- K3RbSi4S8F4 [R3m]: ML-r2SCAN+rVV10 conduction-band effective mass 0.62 m_e
- Sr2Pr2NiBiO8 [P-1]: ML-r2SCAN+U conduction-band effective mass 1.13 m_e